Approximate values from a learned model for materials that may not exist (not simulated directly):

formula & space group & method & predicted band gap [eV] \\
\hline
Tl2HfF6 & C2/m & ML-hybrid DFT (HSE06) & 5.59 \\